Surrogate-model predictions

zinc(0001) deposited on lithium telluride (110) was studied in surrogate r2SCAN+rVV10 (remark: this method failed a lab check: work of separation), where its ideal work of separation equals 0.5 J m⁻².
Within surrogate r2SCAN+rVV10, P42/mnm V8N(100) on Ia-3 Lu2O3(110) (remark: this method failed a lab check: work of separation) is found to have an ideal work of separation of 2.1 J m⁻².
lead(100) deposited on radium(100) was studied in surrogate r2SCAN+rVV10, where its ideal work of separation equals 1.2 J m⁻².
Pm-3m MgAu(111) on I-42d CuPN2(100) was studied in surrogate r2SCAN+rVV10 (remark: this method failed a lab check: work of separation), where its ideal work of separation equals 3.2 J m⁻².